Compound; Functional; Remark; Young's modulus E [GPa]
melt-quenched amorphous SiNH (atomic ratio Si:N:H = 32:29:39, ρ = 2.404 g/cm³); ML-r²SCAN+rVV10; a learned potential made the glass; 118
amorphous Sn63Si22In15 oxide; ML-r²SCAN+rVV10; a learned potential made the glass; 106
amorphous Ta74N24P2; ML-r2SCAN; "a learned potential made the glass; the modulus is about 15% above a fully relaxed glass's"; 212
melt-quenched amorphous Te0.42Sb0.28Si0.24Na0.06; ML-r²SCAN+rVV10; a learned potential made the glass; 24.7